ML estimates for possibly hypothetical materials

crystal	symmetry	case	functional	remark	result
Ac2Ti2O7	P2_1	-	ML-DFT-r2SCAN	-	high-frequency dielectric constant ε∞ 5.07
NaCl (001) (rock salt type)/Pd (001) interface	-	-	ML-r2SCAN+rVV10 with HSE06 band edges	-	n-SBH 2.88 eV
Hf7WO16	P1	Ho on Hf's site	ML-r2SCAN with HSE06 band edges	further charges may be stable; 4f levels left out	E(-/0) - E_VBM 0.75 eV
amorphous Zr67Hf24Al9 oxide	-	-	ML-r2SCAN+rVV10	a learned potential made the glass	dens. 6.34 g/cc
crystalline NbZrN2 deposited on Al2O3	-	-	ML-DFT-r2SCAN	a learned potential made the glass; this method failed a lab check	metal gate effective work function 4.08 eV
Na2V5O13	I4mm	-	ML-r2SCAN+U	without LO-TO splitting	ω_max(Γ) 1065 cm^-1
PtSnH6	P-1	-	ML-DFT-r2SCAN	-	electron effective mass m* 0.43 m_0
ZrFeRhAl	F-43m	v_Rh, at the chemical potential limit most favorable to the defect	ML-r2SCAN with HSE06 band edges	further charges may be stable	formation energy with the Fermi level at midgap 1.28 eV